# Machine-learning estimates for known or invented materials

Within ML-r2SCAN+rVV10 with HSE06 band edges, V(100)/single-layer HfS₂ (remark: this method failed a lab check) is found to have an electron barrier of 0.65 eV.

Within ML-r2SCAN+rVV10 with HSE06 band edges, Ag(110)/single-layer ZrS₂ (remark: this method failed a lab check) is found to have an electron barrier of 0.29 eV.

IrTe₂/single-layer α-In₂Se₃ (octahedral In down) was studied in ML-r2SCAN+rVV10 with HSE06 band edges (remark: this method failed a lab check), where its electron barrier equals -0.16 eV.

TiS₂/single-layer phosphorene was studied in ML-r2SCAN+rVV10 with HSE06 band edges (remark: this method failed a lab check), where its electron barrier equals 1.31 eV.

Mg(101̄0)/single-layer arsenene was studied in ML-r2SCAN+rVV10 with HSE06 band edges (remark: this method failed a lab check), where its electron barrier equals 0.50 eV.

NbSe₂/single-layer MoSe₂ was studied in ML-r2SCAN+rVV10 with HSE06 band edges (remark: this method failed a lab check), where its electron barrier equals 1.63 eV.

Within ML-r2SCAN+rVV10 with HSE06 band edges, Ta₂Se/single-layer ZrNCl (remark: this method failed a lab check) is found to have an electron barrier of 0.16 eV.

Within ML-r2SCAN+rVV10 with HSE06 band edges, Pb(100)/single-layer ZrS₃ (remark: this method failed a lab check) is found to have an electron barrier of 0.08 eV.

Rh(111)/single-layer SnSe₂ was studied in ML-r2SCAN+rVV10 with HSE06 band edges (remark: this method failed a lab check), where its electron barrier equals 0.12 eV.

monolayer MoTe2 on TiSe2 was studied in ML-r2SCAN+rVV10 with HSE06 band edges (remark: this method failed a lab check), where its electron barrier equals 1.38 eV.

AuAl₂(111)/single-layer MoS₂ was studied in ML-r2SCAN+rVV10 with HSE06 band edges (remark: this method failed a lab check), where its electron barrier equals 0.49 eV.

monolayer PtS2 on Rh(100) was studied in ML-r2SCAN+rVV10 with HSE06 band edges (remark: this method failed a lab check), where its electron barrier equals 1.27 eV.

Within ML-r2SCAN+rVV10 with HSE06 band edges, Ag(100)/single-layer MoSi₂N₄ (remark: this method failed a lab check) is found to have an electron barrier of 0.09 eV.

monolayer HfSe2 on Ta2Se was studied in ML-r2SCAN+rVV10 with HSE06 band edges (remark: this method failed a lab check), where its electron barrier equals 0.18 eV.

Pd(111)/single-layer SnO was studied in ML-r2SCAN+rVV10 with HSE06 band edges (remark: this method failed a lab check), where its electron barrier equals 1.89 eV.

NiSi₂(111)/single-layer antimonene was studied in ML-r2SCAN+rVV10 with HSE06 band edges (remark: this method failed a lab check), where its electron barrier equals 0.89 eV.

Within ML-r2SCAN+rVV10 with HSE06 band edges, Ir(111)/single-layer phosphorene (remark: this method failed a lab check) is found to have an electron barrier of 0.39 eV.

monolayer PtSe2 on Rh(111) was studied in ML-r2SCAN+rVV10 with HSE06 band edges (remark: this method failed a lab check), where its electron barrier equals 1.17 eV.

IrTe₂/single-layer h-BN was studied in ML-r2SCAN+rVV10 with HSE06 band edges (remark: this method failed a lab check), where its electron barrier equals 3.79 eV.

Cd(0001)/single-layer BiOBr was studied in ML-r2SCAN+rVV10 with HSE06 band edges (remark: this method failed a lab check), where its electron barrier equals -0.45 eV.

Within ML-r2SCAN+rVV10 with HSE06 band edges, monolayer PdS2 on MoSi2(110) (remark: this method failed a lab check) is found to have an electron barrier of 0.67 eV.

monolayer h-BN on Pt(100) was studied in ML-r2SCAN+rVV10 with HSE06 band edges (remark: this method failed a lab check), where its electron barrier equals 3.86 eV.

Within ML-r2SCAN+rVV10 with HSE06 band edges, monolayer ZrNCl on NiSi2(110) (remark: this method failed a lab check) is found to have an electron barrier of 0.27 eV.

Al(110)/single-layer BiOBr was studied in ML-r2SCAN+rVV10 with HSE06 band edges (remark: this method failed a lab check), where its electron barrier equals -0.51 eV.

CoSi₂(111)/single-layer α-In₂Se₃ (tetrahedral In down) was studied in ML-r2SCAN+rVV10 with HSE06 band edges (remark: this method failed a lab check), where its electron barrier equals 0.77 eV.

Within ML-r2SCAN+rVV10 with HSE06 band edges, VN(100)/single-layer BiOI (remark: this method failed a lab check) is found to have an electron barrier of -0.51 eV.

Within ML-r2SCAN+rVV10 with HSE06 band edges, MoSi₂(110)/single-layer ZrS₃ (remark: this method failed a lab check) is found to have an electron barrier of 0.10 eV.

Within ML-r2SCAN+rVV10 with HSE06 band edges, Ti₂CCl₂/single-layer GaS (remark: this method failed a lab check) is found to have an electron barrier of 1.10 eV.

Tl(101̄0)/single-layer HfSe₂ was studied in ML-r2SCAN+rVV10 with HSE06 band edges (remark: this method failed a lab check), where its electron barrier equals 0.18 eV.

Rh(111)/single-layer ZrSe₃ was studied in ML-r2SCAN+rVV10 with HSE06 band edges (remark: this method failed a lab check), where its electron barrier equals 0.26 eV.

monolayer WSSe (S side down) on Au(100) was studied in ML-r2SCAN+rVV10 with HSE06 band edges (remark: this method failed a lab check), where its electron barrier equals 0.66 eV.